Estimated by a model fitted to DFT

When P63/mmc MnSb(10-11) on P-62m TaN(10-11) is calculated with ML-predicted r2SCAN+rVV10, the work of separation is 2.14 J/m².